These calculated values have been blurred a little, so none is exact

elemental silicon, C_Si–N_Si pair | approximate HSE06 | binding energy (positive if they attract) (C_Si(0) + N_Si(-1) → C_Si–N_Si(-1)) 0.68 eV